Properties predicted by machine learning for materials that may not exist

Formula; Symmetry; System; Method; Remark; Result
CaMg3Se4; P-4m2, #115; neutral calcium vacancy defect (Vac_Ca), Ca-rich limit; ML-r2SCAN+rVV10; -; formation energy 6.3 eV
glassy Ga0.1Si0.05Te0.06Se0.79; -; -; ML-r2SCAN+D3; a learned potential made the glass; predicted Eg excluding tail states 1.3 eV
Nb2C(100) (Pnma) on SrBi2O4(100) (C2/m); -; -; ML-r2SCAN+rVV10; this method failed a lab check; work of separation (WoS) 1.9 J m⁻²
TaCo2; Fd-3m; -; ML-PBEsol with spin–orbit coupling; -; room-temperature resistivity 56 micro-ohm cm
EuPdBr6; C2/c, #15; -; ML-r2SCAN+rVV10; -; enthalpy of formation -1.1 eV atom⁻¹
FePd(101) (P4/mmm) deposited on Ag2GeO3(010) (P212121); -; -; ML-r2SCAN+rVV10 with HSE06 band edges; this method failed a lab check; φBn 0.0 eV
Mg2SnSe4; P4122; neutral Mg vacancy, Mg-rich; ML-r2SCAN+rVV10; -; formation energy 4.9 eV
MnRh2S4; Fd-3m, #227; -; ML-r²SCAN; -; G-modulus 42 GPa